Calculated results with some random noise added

## HfO2 (P21/c), Sc_Hf bound to a nearest-neighbour Hf vacancy in the -5 charge state, monoclinic
approximate HSE06 results
remark: The guest and the vacancy have formal charges of one sign, so they may repel, and be kept together only by the definition
migration enthalpy (along [0 0 1]): 2.65 eV